Crystal	Symmetry	Method	Remark	Result
amorphous Sr41Zr34Hf25 oxide	-	ML-r2SCAN+rVV10	a learned potential made the glass	ΔE_form -3.54 eV per atom
4H-SiC/amorphous Sn0.7Ta0.3O1.31N0.56 interface	-	ML-r2SCAN with hybrid band edges	a learned potential made the glass; this method failed a lab check	barrier height for electrons going from 4H-SiC to Sn0.7Ta0.3O1.31N0.56 -1.01 eV
Al3MoO6	Pna21	ML-HSE	-	high-frequency relative permittivity 3.53
1L Bi2Se3 contacted by Y(0001)	-	ML-r2SCAN+rVV10	-	ideal work of separation (unrelaxed) 5.33 J m⁻²